Calculated results with some random noise added

## AlN (P63mc), Pt migration by the interstitial mechanism, wurtzite, charge 0
approximate r²SCAN results
migration barrier within the (0 0 1) plane: 1.43 eV

## hcp cobalt, diffusion of Co-site Nb via Co vacancies
approximate r²SCAN results
E$_{mig}$ for 3D diffusion: 1.05 eV

## zinc telluride, diffusion of interstitial Na, 1+ charge state
approximate HSE results
E$_{mig}$ for 3D diffusion: 0.83 eV

## SnO (P4/nmm), Si migration by the interstitial mechanism, tetragonal, charge 0
approximate HSE results
remark: In r2SCAN a form with the displaced host atom further from the guest, or the host further rearranged, lies up to 0.2 eV below the lowest compact form; In r2SCAN, at the lowest form, the triplet lies only +0.07 eV from the closed shell before it relaxes, and no path was calculated in it
migration barrier within the (0 0 1) plane: 1.79 eV

## zinc blende ZnS, diffusion of interstitial Mo, 3+ charge state, unpaired electrons: 3
approximate HSE results
E$_{mig}$ for 3D diffusion: 1.16 eV

## zinc blende boron arsenide, diffusion of interstitial Cr, neutral charge state
approximate r²SCAN results
remark: At the highest saddle the closed shell isn't the lowest electronic state; If the spin changes on the way, to 4 unpaired electrons, the barrier in r2SCAN could be as low as 1.86 eV; If the spin changes on the way, to 4 unpaired electrons, the barrier in HSE06 could be as low as 1.51 eV; If the spin changes on the way, to 2 unpaired electrons, the barrier in r2SCAN in the smaller cell could be as low as 2.58 eV
E$_{mig}$ for 3D diffusion: 3.02 eV

## 4H-silicon carbide, diffusion of interstitial O, neutral charge state
approximate r²SCAN results
migration barrier within the (0 0 1) plane: 2.99 eV

## Ga2O3 (C2/m), P migration by the interstitial mechanism, β-phase, charge +3
approximate r²SCAN results
E$_{mig}$ along [0 1 0]: 2.55 eV

## gallium nitride, diffusion of interstitial Ta, 3+ charge state
approximate HSE results
remark: In r2SCAN a form with the displaced host atom further from the guest, or the host further rearranged, lies up to 0.2 eV below the lowest compact form
migration barrier within the (0 0 1) plane: 1.4 eV

## silicon, diffusion of interstitial Zn, 2+ charge state
approximate HSE results
E$_{mig}$ for 3D diffusion: 0.41 eV

## bulk 2H-tungsten disulfide, diffusion of interstitial Si, 2+ charge state
approximate HSE results
remark: r2SCAN's barrier changed by -0.11 eV from the smaller supercell to the larger, so it may not be converged in the cell's size
migration barrier within the (0 0 1) plane: 1.51 eV

## monoclinic zirconia, diffusion of Zr-site Al via Zr vacancies, 5- charge state
approximate r²SCAN results
remark: The guest and the vacancy have formal charges of one sign, so they may repel, and be kept together only by the definition
E$_{mig}$ along [0 0 1]: 1.19 eV

## gallium arsenide, diffusion of Ga-site Mg via Ga vacancies, 4- charge state
approximate r²SCAN results
remark: The guest and the vacancy have formal charges of one sign, so they may repel, and be kept together only by the definition; In r2SCAN a form with the empty site further from the guest, or the host further rearranged, lies up to 0.2 eV below the lowest compact form; The r2SCAN search in 216 sites also met a path whose top is at only about 1.8 eV
E$_{mig}$ for 3D diffusion: 1.96 eV

## bixbyite scandium oxide, diffusion of interstitial Ga, 3+ charge state
approximate HSE results
E$_{mig}$ for 3D diffusion: 1.09 eV

## hexagonal boron nitride, diffusion of N-site O via N vacancies, 2+ charge state
approximate r²SCAN results
remark: The guest and the vacancy have formal charges of one sign, so they may repel, and be kept together only by the definition; At the highest saddle the closed shell isn't the lowest electronic state
migration barrier within the (0 0 1) plane: 5.89 eV

## indium phosphide, diffusion of In-site Hf via In vacancies, 2- charge state
approximate r²SCAN results
E$_{mig}$ for 3D diffusion: 1.74 eV

## gallium phosphide, diffusion of Ga-site Ti via Ga vacancies, 2- charge state
approximate HSE results
E$_{mig}$ for 3D diffusion: 1.99 eV

## orthorhombic yttrium fluoride, diffusion of interstitial Ni, neutral charge state
approximate r²SCAN results
E$_{mig}$ along [0 1 0]: 0.91 eV

## corundum alumina, diffusion of interstitial Ar, neutral charge state
approximate HSE results
remark: The lowest form's or the saddle's largest moves, in the smaller cell and then in HSE06, add up to over 0.8 Å, so HSE06's value is less sure
migration barrier within the (0 0 1) plane: 1.32 eV

## MoS2 (P63/mmc), Cr migration by the interstitial mechanism, bulk 2H, charge +1, unpaired electrons: 5
approximate HSE results
migration barrier within the (0 0 1) plane: 0.36 eV

## garnet YAG, diffusion of O-site S via O vacancies, 2+ charge state
approximate r²SCAN results
E$_{mig}$ for 3D diffusion: 1.95 eV

## bixbyite yttrium oxide, diffusion of interstitial F, 1- charge state
approximate HSE results
E$_{mig}$ for 3D diffusion: 2.1 eV

## hexagonal lanthanum oxide, diffusion of interstitial H, 1- charge state
approximate r²SCAN results
migration barrier within the (0 0 1) plane: 1.12 eV

## aluminum arsenide, diffusion of interstitial C, 2- charge state
approximate r²SCAN results
E$_{mig}$ for 3D diffusion: 0.62 eV

## CoSi2 (Fm-3m), Au migration by the vacancy mechanism, fluorite-type, on Co's site, paired with a vacancy of Co
approximate r²SCAN results
E$_{mig}$ for 3D diffusion: 2.82 eV

## ordered ferroelectric HZO, diffusion of interstitial Ta, 5+ charge state
approximate r²SCAN results
remark: The r2SCAN search in the smaller supercell gave a path whose top lies 0.3 eV above this path's highest saddle in that same cell; r2SCAN's barrier changed by -0.65 eV from the smaller supercell to the larger, so it may not be converged in the cell's size
E$_{mig}$ along [1 0 $\bar{1}$]: 2.59 eV

## rhombohedral lanthanum aluminate, diffusion of interstitial S, 2+ charge state
approximate HSE results
E$_{mig}$ along [1 2 $\bar{1}$]: 1.48 eV

## fluorite-type calcium fluoride, diffusion of interstitial Cr, 3+ charge state, unpaired electrons: 3
approximate r²SCAN results
E$_{mig}$ for 3D diffusion: 1.86 eV

## CdTe (F-43m), Sb migration by the interstitial mechanism, zinc-blende, charge +3
approximate r²SCAN results
E$_{mig}$ for 3D diffusion: 0.26 eV